Surrogate-model predictions

{"compound": "R-3m PdCoO2 (01-12) covered by Pm-3m FeRh (110)", "method": "ML-estimated r2SCAN+rVV10", "work of separation [J/m²]": 3.1}
{"compound": "P-3m1 HfS2(0001) on R-3m RbSmO2(10-11)", "method": "ML-estimated r2SCAN+rVV10", "work of separation [J/m²]": 0.4}
{"compound": "Fm-3m Al (110) covered by P-62m Pt2Ge (10-10)", "method": "ML-estimated r2SCAN+rVV10", "work of separation [J/m²]": 3.5}
{"compound": "Fm-3m TbTe (100) covered by Fd-3m LuIr2 (111)", "method": "ML-estimated r2SCAN+rVV10", "work of separation [J/m²]": 2.3}
{"compound": "P6_3/mmc TiSe (10-10) covered by Pm-3m MgPd (110)", "method": "ML-estimated r2SCAN+rVV10", "work of separation [J/m²]": 1.2}
{"compound": "Pm-3m ErMg(100) on I41/a CaZnF4(001)", "method": "ML-estimated r2SCAN+rVV10", "remark": "this method failed a lab check: work of separation", "work of separation [J/m²]": 2.9}
{"compound": "Fm-3m AcH2 (111) covered by Pnma Ru2Si (001)", "method": "ML-estimated r2SCAN+rVV10", "work of separation [J/m²]": 2.4}
{"compound": "Pm-3m ScPt (110) covered by P-3m1 TiTe2 (0001)", "method": "ML-estimated r2SCAN+rVV10", "work of separation [J/m²]": 1.4}
{"compound": "Ir (111) deposited on Ti-terminated Ti2GaC (0001)", "method": "ML-estimated r2SCAN+rVV10", "remark": "this method has passed no lab check, and failed one on pairs that react", "work of separation [J/m²]": 6.2}
{"compound": "Pm-3n V3Sb (100) covered by Cmcm ZrSi2 (021)", "method": "ML-estimated r2SCAN+rVV10", "work of separation [J/m²]": 3.2}
{"compound": "Im-3m W(100) on Fm-3m YH2(111)", "method": "ML-estimated r2SCAN+rVV10", "work of separation [J/m²]": 3}
{"compound": "Pnma Cr3C2 (101) covered by P4/mmm TaRu (101)", "method": "ML-estimated r2SCAN+rVV10", "work of separation [J/m²]": 4.9}